Compound, Space group, Method, Electronic part of the relative permittivity at the r²SCAN level
ScIn4Ge4B3S12, P1, ML-r2SCAN, 8.4